formula  space group  case  theory  result
Yb5Hf11Ge13  Cm, #8  Ge–Hf antisite pair, charge: 0  ML-r²SCAN  E_f (close antisite pair) 3.40 eV
Y4Pt3Ag  Pm  -  ML-r²SCAN  estimated electronic band gap 0.00 eV